Crystal & Method & Remark & Static relative permittivity ε_r \\
\hline
melt-quenched amorphous Ta-Ba-Ti-O (cation ratio Ta:Ba:Ti = 80:15:5) & ML-r2SCAN & a learned potential made the glass & 18.5 \\
melt-quenched amorphous Ta-Zr-O (cation ratio Ta:Zr = 93:7) & ML-r2SCAN & a learned potential made the glass & 19.5 \\
melt-quenched amorphous (Sc0.66B0.34)2O3 & ML-r2SCAN & a learned potential made the glass & 13.8 \\
amorphous As70B13Hf11Zr6 oxynitride with 22% N & ML-r2SCAN & a learned potential made the glass & 11.1 \\
amorphous Bi69La21Zn10 oxide & ML-r2SCAN & a learned potential made the glass & 22.8 \\
melt-quenched amorphous Si-Zr-Y-O (cation ratio Si:Zr:Y = 80:12:8) & ML-r2SCAN & a learned potential made the glass & 5.65 \\
melt-quenched amorphous Si26.8La6.3Zr6.3O30.3N30.3 & ML-r2SCAN & a learned potential made the glass & 13.0 \\
melt-quenched amorphous B26.2Si13.5O48.2N12.1 & ML-r2SCAN & a learned potential made the glass & 3.99 \\